Surrogate-model predictions

Calculations on oxygen substituting for carbon next to a sulfur atom occupying a carbon site in β-SiC with estimated HSE06 yield a binding energy for all-neutral constituents of 1 eV.

With ML-HSE06, we obtain for Sb substituting for Al beside a N atom occupying an O site in rhombohedral LaAlO3 (R-3c) a binding energy (positive if they attract) (Fermi level at the conduction band's bottom) of 0.32 eV.

Calculations on interstitial P diffusion in WSe2 (P63/mmc) (bulk 2H, charge 0) with surrogate r2SCAN yield a migration barrier of 1.06 eV.

Calculations on Mg in place of one Ge atom paired with Zn on the Ge site in quartz-type GeO2 with ML-predicted HSE06 (remark: shallow levels aren't counted) yield a position of the -3/-4 level above the VBM of 4.62 eV.

With ML-HSE06, we obtain for interstitial Na directly beside F occupying one O site in theta-Al2O3 (C2/m) (remark: shallow levels aren't counted) a +2/0 ionization level above the VBM of 5.11 eV.

With ML-HSE06, we obtain for the nearest-neighbour configuration of the Be_Y substitutional defect and a single Na interstitial in cubic Y2O3 a charge-conserving binding energy for Be_Y(-1) + Na_i(-1) → Be_Y–Na_i(-2) of 1.1 eV.

With estimated HSE06, we obtain for a complex of selenium in place of one zinc atom and silicon in place of one zinc atom in zinc-blende ZnSe a binding energy (positive if they attract) (between neutral defects) of 1.47 eV.

Calculations on substitutional Be on the Ge sublattice paired with Zn at a Ge site in diamond-cubic Ge (Fd-3m) with ML-estimated HSE06 yield a binding energy (positive if they attract) (Be_Ge(-2) + Zn_Ge(-2) → Be_Ge–Zn_Ge(-4)) of -1.45 eV.

Calculations on interstitial sulfur diffusion in GaSb (F-43m) (zinc-blende, charge -2) with surrogate HSE06 yield a migration energy of 1.24 eV.

With ML-estimated HSE06, we obtain for the Al_Ti-Sb_Ti pair in anatase TiO2 (remark: shallow levels aren't counted) a ε(+1/0) − E_V of 0.69 eV.

Calculations on interstitial Mn next to interstitial Si in silicon with ML-estimated HSE06 yield a binding energy for Mn_i(0) + Si_i(-1) → Mn_i–Si_i(-1) of 2.33 eV.

Calculations on a single Se atom replacing O directly beside one Lu atom in place of a host Mg atom in rock-salt MgO with ML-predicted HSE06 (remark: shallow levels aren't counted) yield a location of ε(0/-1) above the valence band edge of 6.33 eV.